# Machine-learning estimates (not calculations)

1. V5Zr3 (I4/mmm, no. 139): ML-DFT (r2SCAN) hyperbolic window width 0.000 eV
2. Tb5SiSe5 (C2/m), neutral Se vacancy: ML-r2SCAN+rVV10 (remark: 4f moments left out) change in total supercell magnetisation on introducing a vacancy 0.000 μ_B
3. Ir9Cu2Fe8Al (Amm2, no. 38): ML-DFT (r2SCAN) DOS at the Fermi level (SOC included) 0.450 per eV per atom
4. CsNaLiYF6 (I-42d): ML-r2SCAN shifted to the HSE06 gap theoretical maximum power conversion efficiency of a 0.5 μm thick solar cell from direct absorption 0.0 %
5. amorphous Hf35Mg35P30 oxynitride with 7% N: ML-r2SCAN with HSE06's shift (remark: a learned potential made the glass; this method failed a lab check) index of refraction at 633 nm 1.817
6. S6NiRh (Pm-3, no. 200): ML-DFT (r2SCAN) (remark: probably metallic, and in good metals electrons carry most of the heat) amorphous limit of the lattice thermal conductivity 1.06 W m⁻¹ K⁻¹
7. LiF: ML-r2SCAN0, of the electrons alone, at long wavelengths double refraction 0.002
8. Mo2YNaO8 (P-1, no. 2): ML-DFT (r2SCAN) elastic stiffness C33 106 GPa
9. Er3LiGe2O8F2 (C2/c, no. 15), I_{O}, in the growth that favours it most: ML-r2SCAN with HSE06 band edges (remark: further charges may be stable) E_form at the VBM (q = 0) 3.60 eV
10. Cs3RbNa2Al2Sb4 (P-1): ML-hybrid DFT (HSE06) estimated fundamental gap including spin–orbit effects 1.46 eV
11. LaYO3(001)/LaSb5O12(10-14): ML-r2SCAN+rVV10 interfacial dipole -1.28 eV
12. V3YO9 (Cc, no. 9): ML-hybrid DFT (HSE06) sub-bandgap reflectance 0.080
13. Mn2AsO6 (P321, no. 150): ML-r2SCAN+U logarithmic volume derivative of the magnetic moment 0.41
14. HoHg(100)/Cu(111), lattice match 2: ML-r2SCAN+rVV10 ΔΦ (HoHg relative to Cu) -1.38 eV
15. ordered Ti0.8Hf0.2Ni (P4/mmm, no. 123): ML-DFT (r2SCAN) ε″ (interband, 0.75 eV) 46.3
16. Zn2Ho2S2O7F4 (P21/c, no. 14), at 300 K: ML-DFT (r2SCAN) constant-volume heat capacity 2.51 MJ/(m³ K)
17. Au3Pd7Bi2Cu5 (P4/mmm, no. 123): ML-DFT (r2SCAN) Ranganathan–Ostoja-Starzewski anisotropy index 1.68
18. Mg3Ga9Ni7BiSb2 (P-6m2): ML-DFT (r2SCAN) spectral reflectance R(λ) at 550 nm 56.6 %
19. IrTi4Ru5 (I4/mmm): ML-DFT (r2SCAN) cohesive energy 6.45 eV atom⁻¹
20. ordered CsMg0.5Zn1.5F6 (R-3m, no. 166): ML-DFT (r2SCAN) minimum plasma frequency 0.65 eV
21. Nb5Si3(100)/RuO2(110), lattice match 2: ML-r2SCAN+rVV10 ΔΦ (Nb5Si3 relative to RuO2) -1.68 eV
22. TiBaO3 (R-3, no. 148), V_{Ti}: ML-r2SCAN with HSE06 band edges (remark: further charges may be stable) (0/1+) donor level below the conduction band 3.50 eV
23. HgAg2GeS4 (Pmn21, no. 31), V_{Ag}: ML-hybrid DFT (HSE06) (remark: further charges may be stable) (1-/0) acceptor level below the conduction band 1.29 eV
24. Tc4NbGe2 (P42/mnm, no. 136): ML-DFT (r2SCAN) spectral reflectance R(λ) at 550 nm 59.4 %
25. C15H17AuBrN5 (P-1, no. 2): ML-r2SCAN+rVV10 electron mass parallel to the c-axis 3.2 m₀
26. RhInSrO4 (R-3c, no. 167): ML-DFT (r2SCAN) effective hole mass parallel to the ab plane 2.89 m₀
27. ordered NaLiNiSn0.5Ge0.5 (P-1, no. 2): ML-DFT (r2SCAN) volume per atom 17.6 Å³ per atom
28. ordered ScSe0.25Te0.75 (Cmmm, no. 65): ML-DFT (r2SCAN) spectral reflectance R(λ) at 550 nm 21.4 %
29. Ca3Cu6Sn3Ge2Se13S (P-1), at 300 K: ML-DFT (r2SCAN) percentage of lattice thermal conductivity from wave-like tunnelling 38.4
30. Zn2SiTe4 (I-42m, no. 121): ML-DFT (r2SCAN) phonon contribution to the static permittivity 2.30
31. Bi9Ga6Gd15Na8 (P4/nmm, no. 129): ML-DFT (r2SCAN) Young's modulus 61 GPa
32. Pt3CoFeLa8 (P21/m, no. 11): ML-DFT (r2SCAN) ω_max 172 cm⁻¹